Estimates, from a fitted model

For each compound: ML-estimated elastic stiffness constant C44 [GPa]; ML-estimated volume per atom [Å³]; ML-estimated fusion temperature [kelvins]; ML-estimated energy of formation [eV/atom]; ML-estimated thermal conductivity [W m⁻¹ K⁻¹]
ruthenium carbide: 146 9.85 2108 0.11 73
GaAs₀.₆Bi₀.₄: 40.6 25.7 921 -0.24 5.7
DyAl₂Fe₂C: 86 14.04 1619 -0.44 4.27
Ga₂Si₂O₇: 81 10.92 1694 -2.7 7.9
TmPS₄ [#141]: 24.3 22.5 1319 -1.2 2.59
LaNdSe3 [R-3c]: 29.4 27.2 1812 -2.2 1.13
Fe₀.₈₄Ni₀.₁₆: 105 11.88 1569 0.00 69
Rb3RhF6: 13.8 18.30 1057 -2.6 0.98
Ce3P4: 44.3 23.2 1899 -1.5 2.07
Rb₃P₂Br₆Cl₃: 7.9 32.4 693 -1.2 0.469
KNaPb₂Cl₆: 9.9 27.8 671 -1.6 0.457
HoVS₄: 22.5 21.7 1489 -1.4 2.29
Gd2Al4CuGe2: 43.4 19.25 1334 -0.60 17.6
Zn2Sn: 28.1 20.9 602 -0.01 51
S₀.₉₈B₀.₀₂: 4.99 26.6 354 -0.03 2.04
Zn0.85Cd0.15: 31.8 16.27 647 -0.03 91